trigonal AlGeP (P3m1) was studied in ML-r2SCAN, where its transverse elastic wave velocity vt equals 4.00 km s⁻¹.
Within ML-r2SCAN, tetragonal RbCoPO4 (P4/ncc) is found to have a transverse elastic wave velocity vt of 2.33 km s⁻¹.
Within ML-r2SCAN, cubic RhPdCuGa (F-43m) is found to have a transverse elastic wave velocity vt of 2.61 km s⁻¹.
orthorhombic Si2Ge3Pt10 (Fddd) was studied in ML-r2SCAN, where its transverse elastic wave velocity vt equals 1.85 km s⁻¹.
Within ML-r2SCAN+rVV10, monoclinic Sr6Sb2AsN (Pc) is found to have a transverse elastic wave velocity vt of 2.36 km s⁻¹.
Within ML-r2SCAN+U, rhombohedral BCd2AsO6 (R3) is found to have a transverse elastic wave velocity vt of 2.94 km s⁻¹.
hexagonal La3AlBeSe7 (P63) was studied in ML-r2SCAN, where its transverse elastic wave velocity vt equals 2.24 km s⁻¹.
Within ML-r2SCAN, tetragonal Hf2RhN2 (I4/mmm) is found to have a transverse elastic wave velocity vt of 3.29 km s⁻¹.
trigonal Ta3VRu2 (P-3m1) was studied in ML-r2SCAN, where its transverse elastic wave velocity vt equals 2.79 km s⁻¹.
orthorhombic Np2Te5 (Cmcm) was studied in ML-r2SCAN+rVV10, where its transverse elastic wave velocity vt equals 1.72 km s⁻¹.
orthorhombic RhCa2Au3 (Cmmm) was studied in ML-r2SCAN, where its transverse elastic wave velocity vt equals 1.61 km s⁻¹.
Within ML-r2SCAN, monoclinic La4Zn3Ag3Rh4 (Cm) is found to have a transverse elastic wave velocity vt of 1.65 km s⁻¹.
Ca5InGa2 (I4/mcm) was studied in ML-r2SCAN, where its transverse elastic wave velocity vt equals 2.50 km s⁻¹.
Within ML-r2SCAN, Cu2InGa3 (P-4m2) is found to have a transverse elastic wave velocity vt of 2.19 km s⁻¹.
Within ML-r2SCAN, monoclinic Zr4Nb3Co4SnS12 (P21/m) is found to have a transverse elastic wave velocity vt of 2.79 km s⁻¹.
Within ML-r2SCAN, tetragonal Ta2V12Ni5Ru5 (P4/m) is found to have a transverse elastic wave velocity vt of 3.17 km s⁻¹.
Within ML-r2SCAN, LaMg2AuZr (Imm2) is found to have a transverse elastic wave velocity vt of 1.97 km s⁻¹.
hexagonal Sn3AlTiS7 (P63) was studied in ML-r2SCAN, where its transverse elastic wave velocity vt equals 2.16 km s⁻¹.
Within ML-r2SCAN, orthorhombic Nb6O2N (Pnnm) is found to have a transverse elastic wave velocity vt of 3.88 km s⁻¹.
triclinic Nd15GaSn2Se24 (P-1) was studied in ML-r2SCAN+rVV10, where its transverse elastic wave velocity vt equals 2.05 km s⁻¹.
Within ML-r2SCAN, RhAu2Ag5 (I4/mmm) is found to have a transverse elastic wave velocity vt of 1.62 km s⁻¹.
cubic ZrMnSb (F-43m) was studied in ML-r2SCAN, where its transverse elastic wave velocity vt equals 2.68 km s⁻¹.
Within ML-r2SCAN, tetragonal YThNi4 (P4/mmm) is found to have a transverse elastic wave velocity vt of 1.96 km s⁻¹.
triclinic V2W2C5 (P-1) was studied in ML-r2SCAN, where its transverse elastic wave velocity vt equals 4.52 km s⁻¹.